Learned estimates of DFT results for possibly hypothetical materials (not first-principles results).

Calculations on BiNb2O7Rb (Pmc21, #26) with ML-DFT (r2SCAN) yield a predicted V(∂Eg^dir/∂V) of 0.20 eV.
Calculations on F6Fe2Ni (P42/mnm, #136) with ML-r2SCAN+U yield a predicted V(∂Eg^dir/∂V) of 0.39 eV.
With ML-r2SCAN+rVV10, we obtain for La2OTe2 (C2/m, #12) a predicted V(∂Eg^dir/∂V) of 2.09 eV.
Calculations on KZnCu5SnSeS5 (P-1) with ML-DFT (r2SCAN) yield a predicted V(∂Eg^dir/∂V) of -2.08 eV.